Crystal & Functional & n-SBH [eV] \\
\hline
Co(0001) deposited on Li2O(111) & ML-r2SCAN+rVV10 with HSE06 band edges & 5.21 \\